These calculated values have been blurred a little, so none is exact.

When the F–vacancy complex (F_O–Va_O) in hexagonal lanthanum(III) oxide is treated with approximate HSE06, the (+1/-1) level relative to the valence band maximum is 4.55 eV.
The approximate HSE06 prediction for the (+2/+1) level's depth below the conduction band minimum of La on Hf's site next to Si on Hf's site in HfSiO4 (I41/amd) (remark: the host may rearrange around La_Hf–Si_Hf(+1)) is 7.32 eV.
For reference, the approximate r2SCAN E(impurity at interface) − E(impurity in bulk Ge) for tellurium substituted for germanium or silicon at the interface of Ge grown on Si(110) (at a coverage of 1.59 × 10¹⁴ atoms cm⁻²) is 0.10 eV.
For interstitial chlorine at the interface of Si0.75Ge0.25 grown on (110)-oriented silicon (at a coverage of 0.6 × 10¹⁴ atoms cm⁻²) (remark: the alloy is an ordered stand-in), the E(impurity at interface) − E(impurity in bulk Si) expected from approximate r2SCAN is -0.17 eV.
What does approximate r2SCAN give for the upper limit of the migration energy for three-dimensional diffusion of migration of the Si_Co–Va_Co pair in hcp cobalt metal (P6_3/mmc)? about 0.92 eV.
The table lists the approximate r2SCAN relative energy of the most stable configuration found at 3.42 Å separation (q = 0, closest pair set to zero) for N on O's site next to Si on Al's site in θ-Al2O3 (C2/m) as about 0.80 eV.
The energy for N-site substitution in the GaN interior with respect to the main interfacial site for P in place of N at the interface of Al0.25Ga0.75N on GaN(0001) (2.85×10¹⁴ per cm²), according to approximate HSE06, is 0.02 eV.
Question: For substitutional C on Ge or Si sites at the Si0.75Ge0.25/Si(001) interface (at a coverage of 0.42 × 10¹⁴ atoms cm⁻²) (remark: the alloy is an ordered stand-in), what is the ΔE_seg (Si0.75Ge0.25 bulk → interface) in approximate r2SCAN? Answer: -0.03 eV.
For Ge on Zr's site next to Ta on Zr's site in monoclinic ZrO2 (P21/c), approximate r2SCAN gives the E_bind for (Ge_Zr–Ta_Zr)^+2 formed from Ge_Zr^+1 + Ta_Zr^+1 (positive = bound) as -0.12 eV.
